Machine-learning estimates for possibly hypothetical materials:

Q: What does ML-r2SCAN+rVV10 give for a film of cubic ZnSe(110) on X$_1$-La$_2$SiO$_5$(010) (remark: this method failed a lab check)?
A: The work of separation is 0.76 J/m².

Q: What does ML-r2SCAN+rVV10 give for a film of fcc Cu(111) on CsCl-type TlCl(110), coincidence cell 2 (remark: this method failed a lab check)?
A: The work of separation is 0.77 J/m².

Q: What does ML-r2SCAN+rVV10 give for Fdd2 PtF4(110) on Pna21 MgGeN2(010), fit 2 (remark: this method failed a lab check)?
A: The work of separation is 1.93 J/m².

Task: estimate the ML-r2SCAN+rVV10 result for a film of triclinic Ca$_2$V$_2$O$_7$(100) on orthorhombic MgGeN$_2$(100) (remark: this method failed a lab check).
Answer: work of separation 1.39 J/m²

Task: estimate the ML-r2SCAN+rVV10 result for a film of cubic Ar(100) on orthorhombic SrCO$_3$(100), coincidence cell 3 (remark: this method failed a lab check).
Answer: work of separation 0.16 J/m²

Task: estimate the ML-r2SCAN+rVV10 result for a film of monoclinic CuAl(11$\bar{2}$) on cubic AlAs(110) (remark: this method failed a lab check).
Answer: work of separation 1.36 J/m²

Task: estimate the ML-r2SCAN+rVV10 result for a film of cubic PbS(100) on hexagonal WC(10$\bar{1}$0) (remark: this method failed a lab check).
Answer: work of separation 0.98 J/m²

Task: estimate the ML-r2SCAN+rVV10 result for F-43m HfPdSn(100) on P63mc ZnO(10-10) (remark: this method failed a lab check).
Answer: work of separation 1.83 J/m²

Q: What does ML-r2SCAN+rVV10 give for a film of orthorhombic LaScO$_3$(100) on orthorhombic KAuO$_2$(011) (remark: this method failed a lab check)?
A: The work of separation is 0.97 J/m².

Q: What does ML-r2SCAN+rVV10 give for a film of orthorhombic BaGeO$_3$(001) on cubic C(100) (remark: this method failed a lab check)?
A: The work of separation is 1.30 J/m².

Q: What does ML-r2SCAN+rVV10 give for C2/m TaSb2(20-1) on I41/amd Mo2N(101) (remark: this method failed a lab check)?
A: The work of separation is 3.04 J/m².

Task: estimate the ML-r2SCAN+rVV10 result for a film of tetragonal Nb$_5$Te$_4$(100) on orthorhombic SrSnO$_3$(010) (remark: this method failed a lab check).
Answer: work of separation 0.61 J/m²

Task: estimate the ML-r2SCAN+rVV10 result for P63mc CdBr2(0001) on P63/mmc WSe2(0001) (remark: this method failed a lab check).
Answer: work of separation 0.23 J/m²

Q: What does ML-r2SCAN+rVV10 give for a film of sillenite Bi$_{12}$GeO$_{20}$(110) on tetragonal PbClF(001) (remark: this method failed a lab check)?
A: The work of separation is 0.37 J/m².

Q: What does ML-r2SCAN+rVV10 give for a film of B2 YAg(100) on CrB-type TaB(010) (remark: this method failed a lab check)?
A: The work of separation is 3.75 J/m².

Task: estimate the ML-r2SCAN+rVV10 result for a film of β′-TaRu(111) on cubic LiI(110), coincidence cell 4 (remark: this method failed a lab check).
Answer: work of separation 1.21 J/m²

Task: estimate the ML-r2SCAN+rVV10 result for a film of cubic Laves phase YPt$_2$(111) on orthorhombic Sc$_2$S$_3$(001) (remark: this method failed a lab check).
Answer: work of separation 1.85 J/m²

Task: estimate the ML-r2SCAN+rVV10 result for R-3m KLuS2(10-14) on P-4m2 InGaAs2(100) [zincblende (110)] (remark: this method failed a lab check).
Answer: work of separation 0.56 J/m²

Q: What does ML-r2SCAN+rVV10 give for a film of hexagonal Mo$_2$GaC(0001) on orthorhombic Ca$_2$SiO$_4$(100) (remark: this method failed a lab check)?
A: The work of separation is 1.11 J/m².

Task: estimate the ML-r2SCAN+rVV10 result for a film of monoclinic Al$_2$Ge$_2$O$_7$(110) on rhombohedral InSe(0001), coincidence cell 2 (remark: this method failed a lab check).
Answer: work of separation 0.25 J/m²

Q: What does ML-r2SCAN+rVV10 give for R-3m BaGeF6(11-20) on R-3m Bi2GeTe4(0001) (remark: this method failed a lab check)?
A: The work of separation is 0.21 J/m².

Q: What does ML-r2SCAN+rVV10 give for a film of monoclinic BiVO$_4$(010) on rhombohedral KErS$_2$(10$\bar{1}$4) (remark: this method failed a lab check)?
A: The work of separation is 0.82 J/m².

Task: estimate the ML-r2SCAN+rVV10 result for a film of orthorhombic ScAlN$_2$(010) [wurtzite (10-10)] on post-perovskite CaPtO$_3$(110) (remark: this method failed a lab check).
Answer: work of separation 2.91 J/m²

Q: What does ML-r2SCAN+rVV10 give for a film of tetragonal ZrO$_2$(101) on tetragonal Cu$_2$CdSnS$_4$(103) (remark: this method failed a lab check)?
A: The work of separation is 0.78 J/m².